ScIr₂ on AlGaN₂(0001̄) | ML-r2SCAN with HSE06 band edges (remark: this method failed a lab check) | Φ_Bn: 0.80 eV
ScIr on H-terminated diamond(111) | ML-r2SCAN with HSE06 band edges (remark: this method failed a lab check) | Φ_Bn: 4.38 eV
palladium monotelluride on cadmium selenide (101̄0) | ML-r2SCAN with HSE06 band edges (remark: this method failed a lab check) | Φ_Bn: 0.36 eV
Hf₂Pd on N-terminated diamond(001) | ML-r2SCAN with HSE06 band edges (remark: this method failed a lab check) | Φ_Bn: 3.48 eV
cobalt distannide on zinc oxide (0001̄) | ML-r2SCAN with HSE06 band edges (remark: this method failed a lab check) | Φ_Bn: 0.38 eV
La₃In on gallium nitride (0001̄) | ML-r2SCAN with HSE06 band edges (remark: this method failed a lab check) | Φ_Bn: 0.73 eV
Zr₃Fe on germanium(111) | ML-r2SCAN with HSE06 band edges (remark: this method failed a lab check) | Φ_Bn: 0.44 eV
LaOs₂ on aluminum antimonide (110) | ML-r2SCAN with HSE06 band edges (remark: this method failed a lab check) | Φ_Bn: 0.73 eV
Tb on ZnO(000-1) | ML-r2SCAN with HSE06 band edges (remark: this method failed a lab check; 4f levels left out) | Φ_Bn: -0.10 eV
YPt2 on InAlAs2(001) | ML-r2SCAN with HSE06 band edges (remark: this method failed a lab check) | Φ_Bn: 0.33 eV
Lu5Si3 on Si(110) | ML-r2SCAN with HSE06 band edges (remark: this method failed a lab check) | Φ_Bn: 0.34 eV
dicopper antimonide on 3C-SiC(110) | ML-r2SCAN with HSE06 band edges (remark: this method failed a lab check) | Φ_Bn: 0.55 eV
CoSn2 on AlGaN2(000-1) | ML-r2SCAN with HSE06 band edges (remark: this method failed a lab check) | Φ_Bn: 2.51 eV
Hf3Si2 on 4H-SiC(000-1) | ML-r2SCAN with HSE06 band edges (remark: this method failed a lab check) | Φ_Bn: 1.09 eV
Nb₆C₅ on silicon(111), with segregated B | ML-r2SCAN with HSE06 band edges (remark: this method failed a lab check) | Φ_Bn: 0.45 eV
dicobalt phosphide on germanium(111) | ML-r2SCAN with HSE06 band edges (remark: this method failed a lab check) | Φ_Bn: 0.59 eV
Er₂Pt on aluminum nitride (101̄0) | ML-r2SCAN with HSE06 band edges (remark: this method failed a lab check; 4f levels left out) | Φ_Bn: 2.64 eV
Ti₂AlN on β-Ga₂O₃(001) | ML-r2SCAN with HSE06 band edges (remark: this method failed a lab check) | Φ_Bn: -0.21 eV
Nb₂AlC on c-BN(001) | ML-r2SCAN with HSE06 band edges (remark: this method failed a lab check) | Φ_Bn: 2.71 eV
Hf2Cu on AlN(0001) | ML-r2SCAN with HSE06 band edges (remark: this method failed a lab check) | Φ_Bn: 2.92 eV
Y₅Sn₃ on α-Ga₂O₃(0001) | ML-r2SCAN with HSE06 band edges (remark: this method failed a lab check) | Φ_Bn: 0.06 eV
Nb₃Ir on germanium(001) | ML-r2SCAN with HSE06 band edges (remark: this method failed a lab check) | Φ_Bn: 0.51 eV
CoSi2 on O-terminated diamond(110) | ML-r2SCAN with HSE06 band edges (remark: this method failed a lab check) | Φ_Bn: 2.95 eV
Pd₂Ga on c-BN(001) | ML-r2SCAN with HSE06 band edges (remark: this method failed a lab check) | Φ_Bn: 3.36 eV